# Approximate values from a learned model for known or invented materials (not first-principles results)

With ML-DD-RSH-CAM, we obtain for Co(Zn) in chalcopyrite ZnSnSb2 (remark: further charges may be stable) a charge-state transition level (0/−) referenced to the VBM of 0.47 eV.